Machine-learning estimates for materials that may not exist (not calculations):

Q: What does ML-r2SCAN meta-GGA give for Al9Cu6Si3Ni2Pd (P-6m2)?
A: The plasma frequency ω_p is 5.0 eV.

Q: What does ML-r2SCAN meta-GGA give for Sc6Nb2H (P-3m1)?
A: The plasma frequency ω_p is 2.2 eV.

Task: estimate the ML-r2SCAN meta-GGA result for Zr2Mn5Cr8Ga5 (P4/mmm).
Answer: plasma frequency ω_p 2.4 eV

Q: What does ML-r2SCAN meta-GGA give for Y2Mn2GaCu6Pd10 (Amm2)?
A: The plasma frequency ω_p is 3.5 eV.

Task: estimate the ML-r2SCAN meta-GGA result for Y2Pd4GaSi3 (R-3).
Answer: plasma frequency ω_p 4.5 eV

Task: estimate the ML-r2SCAN meta-GGA result for Ti3Mn3C2N4 (Pmn21).
Answer: plasma frequency ω_p 2.0 eV

Task: estimate the ML-r2SCAN meta-GGA result for PdAuSi2 (R-3m).
Answer: plasma frequency ω_p 6.1 eV

Q: What does ML-r2SCAN+rVV10 give for Sc2Ru (I4/mmm)?
A: The plasma frequency ω_p is 2.7 eV.

Task: estimate the ML-r2SCAN meta-GGA result for Y3Sr (P63/mmc).
Answer: plasma frequency ω_p 1.9 eV

Q: What does ML-r2SCAN meta-GGA give for La11As4Si6 (C2/m)?
A: The plasma frequency ω_p is 1.4 eV.

Task: estimate the ML-r2SCAN meta-GGA result for WMo6Re2C9 (P-6m2).
Answer: plasma frequency ω_p 4.1 eV

Q: What does ML-r2SCAN meta-GGA give for La2Au4In3Si (P-4m2)?
A: The plasma frequency ω_p is 4.5 eV.

Q: What does ML-r2SCAN meta-GGA give for Ta6VRu5 (Cmmm)?
A: The plasma frequency ω_p is 3.6 eV.

Task: estimate the ML-r2SCAN meta-GGA result for Ba2Hf2Si2AgSn6 (C2/m).
Answer: plasma frequency ω_p 3.1 eV

Q: What does ML-r2SCAN meta-GGA give for Zr4RhN2 (Cmcm)?
A: The plasma frequency ω_p is 3.3 eV.

Q: What does ML-r2SCAN meta-GGA give for NbFePb (I4mm)?
A: The plasma frequency ω_p is 3.5 eV.

Q: What does ML-r2SCAN meta-GGA give for HfTa4Al3 (P4/mmm)?
A: The plasma frequency ω_p is 4.3 eV.

Task: estimate the ML-r2SCAN+U result for K2CuCoF6 (P4/mmm).
Answer: plasma frequency ω_p 1.3 eV

Q: What does ML-r2SCAN meta-GGA give for Ba3Ga2SnSi (Imm2)?
A: The plasma frequency ω_p is 2.1 eV.

Q: What does ML-r2SCAN meta-GGA give for Ca5Y35In32Rh7Au (P4mm)?
A: The plasma frequency ω_p is 2.2 eV.

Q: What does ML-r2SCAN meta-GGA give for BaNiCuGa (R3m)?
A: The plasma frequency ω_p is 4.7 eV.

Task: estimate the ML-r2SCAN meta-GGA result for MgZr3Ni8 (R3m).
Answer: plasma frequency ω_p 2.5 eV

Q: What does ML-r2SCAN meta-GGA give for FeSb2IrAu4 (I41/amd)?
A: The plasma frequency ω_p is 4.3 eV.

Q: What does ML-r2SCAN meta-GGA give for YV6Sn6 (P6/mmm)?
A: The plasma frequency ω_p is 2.0 eV.